Estimated by a model fitted to DFT

1. rutile germanium(IV) oxide [P4_2/mnm], migration of the N(O)–V(O) pair, 1- charge state: ML-estimated HSE06 migration barrier 3.84 eV
2. bulk 2H-tungsten(IV) sulfide [P6_3/mmc], As(i) migration, 1- charge state: surrogate r²SCAN migration barrier 1.01 eV
3. ordered zinc-blende InGaAs2 [P-4m2], Re(i) migration, 2+ charge state: ML-estimated HSE06 migration barrier 1.05 eV
4. tetragonal strontium titanium trioxide [I4/mcm], migration of the P(O)–V(O) pair, 1+ charge state: surrogate r²SCAN migration barrier 1.33 eV
5. HfO2 [P21/c], Fe migration by the interstitial mechanism, monoclinic, charge +2: estimated r²SCAN migration barrier 3.24 eV
6. rhombohedral lanthanum aluminium oxide [R-3c], Ga(i) migration, 3+ charge state: ML-estimated r²SCAN migration barrier 0.93 eV
7. ZnSe (zinc monoselenide), migration of the Y(Zn)–V(Zn) pair, 1- charge state: ML-r²SCAN migration barrier 1.68 eV
8. Si [Fd-3m], Ta migration by the vacancy mechanism, diamond-cubic, on Si's site, paired with a vacancy of Si, charge 0: ML-r²SCAN migration barrier 2.16 eV